Q: What does ML-r²SCAN give for CeO_x-inserted amorphous SiO₂/HfO₂ at a cation dose of 3.6×10¹⁴ cm⁻² (remark: a learned potential made the glass; this method failed a lab check; the HfO2 is largely crystalline)?
A: The gate threshold voltage shift is -0.486 V.

Q: What does ML-HSE06 give for a (100)-oriented surface of Li1 Nb1 O6 W1 in P2₁/m, monoclinic (from the bulk band edges)?
A: The ionization energy is 8.59 eV.

Q: What does ML-r2SCAN+rVV10 give for amorphous Si65B32Al3 oxide (remark: a learned potential made the glass)?
A: The mass per unit volume is 2.10 g/cm3.

Task: estimate the ML-r2SCAN+rVV10 result for Be1 Se4 Th5 in R3̄m, rhombohedral.
Answer: estimated energy band gap 0.00 eV

Q: What does ML-r²SCAN give for a diiron boride/aluminum nitride (0001) Schottky contact?
A: The interface energy per unit area is 3.77 J m⁻².

Q: What does ML-DD-RSH-CAM give for a native bromine interstitial (Brᵢ) in Br1 Cd2 P1 S1 Se1 Zn2 in Pc, monoclinic (remark: further charges may be stable)?
A: The acceptor ionization energy (1−/0) is 1.69 eV.

Task: estimate the ML-r²SCAN result for Ni5 Sb1 Se2 in I4/mmm, tetragonal.
Answer: electron-phonon resistivity at 300 K 36.8 micro-ohm cm

Q: What does ML-r2SCAN+rVV10 give for Ag1 F3 H6 N2 O2 Si7 in P1̄, triclinic?
A: The m_h is 1.94 mₑ.

Q: What does ML-r2SCAN with HSE06 band edges give for Nb on Hf's site in HfTh3O8 in P1 (remark: further charges may be stable)?
A: The acceptor ionization energy (1−/0) is 4.42 eV.

Task: estimate the ML-r2SCAN+rVV10 result for I2 Sc2 Sn1 in P3̄m1, trigonal.
Answer: B_0 25.6 GPa

Q: What does ML-r²SCAN give for the (001) surface of CuCrSnS3 in Pnma?
A: The ionization energy is 4.73 eV.

Task: estimate the ML-r²SCAN result for Ba2 Hf1 O6 Ta1 in Fm3̄m, cubic.
Answer: B_0 184 GPa